Estimates from a network trained on simulations for possibly hypothetical materials (not calculations).

| formula | method | remark | result |
|---|---|---|---|
| InₓAl₁₋ₓAs (x = 0.0625)/Si₁₋ₓGeₓ (x = 0.71875) interface grown on Ge(110) | ML-HSE06 + spin-orbit coupling | this method failed a lab check | valence band offset ΔE_v (positive if lower in Si₀.₂₈₁₂₅Ge₀.₇₁₈₇₅) -0.94 eV |
| GaSb/In0.8125Al0.1875As on GaAs(001) | ML-HSE06 + spin-orbit coupling | this method failed a lab check | valence band offset ΔE_v (positive if lower in In₀.₈₁₂₅Al₀.₁₈₇₅As) 0.96 eV |
| Hg0.5Cd0.5Se/In0.6875Ga0.3125As on GaSb(001) | ML-HSE06 + spin-orbit coupling | this method failed a lab check | valence band offset ΔE_v (positive if lower in In₀.₆₈₇₅Ga₀.₃₁₂₅As) -0.47 eV |
| MgSe0.1875Te0.8125/MgTe on GaSb(001) | ML-HSE06 + spin-orbit coupling | this method failed a lab check | valence band offset ΔE_v (positive if lower in MgTe) -0.09 eV |
| InₓGa₁₋ₓSb (x = 0.25)/In₀.₂₅Al₀.₇₅As₀.₃₇₅Sb₀.₆₂₅ interface grown on AlAs₀.₅₅Sb₀.₄₅(001) | ML-HSE06 + spin-orbit coupling | this method failed a lab check | valence band offset ΔE_v (positive if lower in In₀.₂₅Al₀.₇₅As₀.₃₇₅Sb₀.₆₂₅) 0.67 eV |
| InAs/In₀.₁₈₇₅Al₀.₁₈₇₅Ga₀.₆₂₅As interface grown on In₀.₈₂Al₀.₁₈As(001) | ML-HSE06 + spin-orbit coupling | this method failed a lab check | valence band offset ΔE_v (positive if lower in In₀.₁₈₇₅Al₀.₁₈₇₅Ga₀.₆₂₅As) -0.06 eV |
| InP₁₋ₓSbₓ (x = 0.4375)/InP interface grown on GaSb(001) | ML-HSE06 + spin-orbit coupling | this method failed a lab check | valence band offset ΔE_v (positive if lower in InP) 0.46 eV |
| ZnₓMg₁₋ₓS (x = 0.125)/Ge interface grown on MgS(001) | ML-HSE06 + spin-orbit coupling | this method failed a lab check | valence band offset ΔE_v (positive if lower in Ge) -2.44 eV |
| ZnₓCd₁₋ₓSe (x = 0.5)/InAs₁₋ₓPₓ (x = 0.25) interface grown on InP(001) | ML-HSE06 + spin-orbit coupling | this method failed a lab check | valence band offset ΔE_v (positive if lower in InAs₀.₇₅P₀.₂₅) -0.83 eV |
| GaAs₁₋ₓSbₓ (x = 0.5)/In₀.₁₂₅Ga₀.₈₇₅As₀.₈₁₂₅P₀.₁₈₇₅ interface grown on GaAs(110) | ML-HSE06 + spin-orbit coupling | this method failed a lab check | valence band offset ΔE_v (positive if lower in In₀.₁₂₅Ga₀.₈₇₅As₀.₈₁₂₅P₀.₁₈₇₅) 0.70 eV |
| InₓGa₁₋ₓAs (x = 0.8125)/In₀.₄₃₇₅Ga₀.₅₆₂₅As₀.₁₂₅Sb₀.₈₇₅ interface grown on InAs(001) | ML-HSE06 + spin-orbit coupling | this method failed a lab check | valence band offset ΔE_v (positive if lower in In₀.₄₃₇₅Ga₀.₅₆₂₅As₀.₁₂₅Sb₀.₈₇₅) -0.62 eV |
| Ge/CdₓMg₁₋ₓS (x = 0.375) interface grown on ZnSe(001) | ML-HSE06 + spin-orbit coupling | this method failed a lab check | valence band offset ΔE_v (positive if lower in Cd₀.₃₇₅Mg₀.₆₂₅S) 2.46 eV |
| Al0.375Ga0.625As/In0.25Al0.75As on InP(001) | ML-HSE06 + spin-orbit coupling | this method failed a lab check | valence band offset ΔE_v (positive if lower in In₀.₂₅Al₀.₇₅As) 0.31 eV |
| In0.25Al0.625Ga0.125Sb/AlSb on Hg0.5Zn0.5Te(110) | ML-HSE06 + spin-orbit coupling | this method failed a lab check | valence band offset ΔE_v (positive if lower in AlSb) 0.14 eV |
| AlAs₁₋ₓSbₓ (x = 0.5625)/In₀.₈₁₂₅Al₀.₁₈₇₅As₀.₈₁₂₅Sb₀.₁₈₇₅ interface grown on GaSb(110) | ML-HSE06 + spin-orbit coupling | this method failed a lab check | valence band offset ΔE_v (positive if lower in In₀.₈₁₂₅Al₀.₁₈₇₅As₀.₈₁₂₅Sb₀.₁₈₇₅) -0.03 eV |
| Zn0.0625Cd0.9375Se/Hg0.625Cd0.375S0.75Se0.25 on Zn0.5625Cd0.4375Se(001) | ML-HSE06 + spin-orbit coupling | this method failed a lab check | valence band offset ΔE_v (positive if lower in Hg₀.₆₂₅Cd₀.₃₇₅S₀.₇₅Se₀.₂₅) 0.03 eV |